Estimated by a model fitted to DFT

Calculations on Fm-3m Al(111) on Pmmn RuB2(001) with ML-predicted r²SCAN+rVV10 yield a work of separation of 4.29 J/m².